LiZn(100) (Fd-3m)/bismuth vanadate (11-1) (C2/c) stack / ML-r2SCAN+rVV10 (remark: this method failed a lab check) / W_sep 1.48 J/m2
bilayer TaOsTe₄ / ML-r2SCAN+rVV10 (remark: this method failed a lab check) / work of separation W_sep 0.364 J/m2
Mo₃In on a-HfO₂ / ML-r2SCAN (remark: a learned potential made the glass; this method failed a lab check) / EWF 3.95 eV
gallium phosphide (111)A (F-43m) grown on Ag₂SiS₃(10-1) (P2₁/c) / ML-r2SCAN+rVV10 with HSE06 band edges / valence band discontinuity ΔEv (positive if higher in GaP) 0.69 eV
TlBa₈Cr₇F₄₀(20-1) surface [P1] / ML-r2SCAN+U / valence band maximum below the vacuum level 6.38 eV
Be7ZnGa4Cu4Te16 [P-1] / ML-r2SCAN+rVV10, quasi-harmonic to first order / mean linear thermal expansion coefficient at 300 K from r2SCAN 8.7 ×10⁻⁶ K⁻¹
Bi₄MgO₈ [P-1] / ML-r2SCAN / static dielectric constant ε0 43.9
CsAsO₃ [P3₁] / ML-r2SCAN / K0 21.0 GPa
β-W, dilute-limit Ru incorporation / ML-r2SCAN / impurity solution energy relative to its pure element 0.11 eV
Be5SeS4 [I-4m2] / ML-DD-RSH-CAM with spin-orbit coupling / predicted Eg 4.17 eV
La3Lu6Mn3In2Co6 [Pmma] / ML-r2SCAN / bare plasma frequency ωpl 1.73 eV
amorphous B52H23Ti25 at 1.892 g/cm³ / ML-r2SCAN+rVV10 (remark: a learned potential made the glass) / formation energy E_f -0.32 eV per atom